1. Pnma BaCu2S2(100) on R-3m GeSb2Te4(0001): ML-r2SCAN+rVV10 with HSE06 band edges VBO (BaCu2S2 relative to GeSb2Te4) -0.23 eV
2. cubic MgAl2O4(111)/Al2Se3(01-12) (R-3c): ML-r2SCAN+rVV10 with HSE06 band edges VBO (MgAl2O4 relative to Al2Se3) -2.32 eV
3. hexagonal MoS2(0001)/trigonal SnSe2(0001): ML-r2SCAN+rVV10 with HSE06 band edges VBO (MoS2 relative to SnSe2) 0.60 eV
4. cubic SrTiO3(110)/orthorhombic antiperovskite Sr3SiO(100): ML-r2SCAN+rVV10 with HSE06 band edges VBO (SrTiO3 relative to Sr3SiO) -3.45 eV
5. zircon-type YVO4(110)/tetragonal AlInAs2(100) [zincblende (110)]: ML-r2SCAN+rVV10 with HSE06 band edges VBO (YVO4 relative to AlInAs2) -3.84 eV
6. trigonal SrMg2Bi2(0001)/tetragonal BaS3(100): ML-r2SCAN+rVV10 with HSE06 band edges VBO (SrMg2Bi2 relative to BaS3) 1.99 eV
7. cubic InP(100)/Ruddlesden-Popper Ca3Ti2O7(100): ML-r2SCAN+rVV10 with HSE06 band edges VBO (InP relative to Ca3Ti2O7) 2.53 eV
8. rock-salt CdO(100)/tetragonal CuInS2(110), coincidence cell 2: ML-r2SCAN+rVV10 with HSE06 band edges VBO (CdO relative to CuInS2) -0.98 eV
9. F-43m CdS(100) on F-43m AlP(100): ML-r2SCAN+rVV10 with HSE06 band edges VBO (CdS relative to AlP) -0.35 eV
10. rhombohedral KSmS2(10-14)/tetragonal HfO2(001): ML-r2SCAN+rVV10 with HSE06 band edges (remark: 4f levels left out) VBO (KSmS2 relative to HfO2) 2.75 eV
11. rhombohedral LaAlO3(01-12)/rhombohedral Ba2BiSbO6(11-20), coincidence cell 2: ML-r2SCAN+rVV10 with HSE06 band edges VBO (LaAlO3 relative to Ba2BiSbO6) -0.72 eV
12. I4/mmm Ba2ZrS4(001) on Fm-3m BaS(100): ML-r2SCAN+rVV10 with HSE06 band edges VBO (Ba2ZrS4 relative to BaS) 0.37 eV
13. F-43m ZnTe(110) on P2/c ScTaO4(110): ML-r2SCAN+rVV10 with HSE06 band edges VBO (ZnTe relative to ScTaO4) 3.31 eV
14. cubic Rb2Te(110)/tetragonal CuInS2(101): ML-r2SCAN+rVV10 with HSE06 band edges VBO (Rb2Te relative to CuInS2) -0.44 eV
15. orthorhombic Sr2Ge(001)/orthorhombic LaScO3(100): ML-r2SCAN+rVV10 with HSE06 band edges VBO (Sr2Ge relative to LaScO3) 4.18 eV
16. R-3m Bi2Te3(0001) on C2/m AlNbO4(001), fit 2: ML-r2SCAN+rVV10 with HSE06 band edges VBO (Bi2Te3 relative to AlNbO4) 2.95 eV